Task: estimate the ML-r²SCAN+rVV10 result for melt-quenched amorphous (La2O3)0.667(ZrO2)0.333 (remark: a learned potential made the glass).
Answer: density 6.09 g/cm³

Task: estimate the ML model of a dielectric-dependent hybrid with spin–orbit coupling result for the junction between BaSnO3 and SrSn0.25Hf0.75O3 on a (001) SrZr0.5Hf0.5O3 substrate (remark: this method failed a lab check).
Answer: hole barrier from the first layer into the second 0.03 eV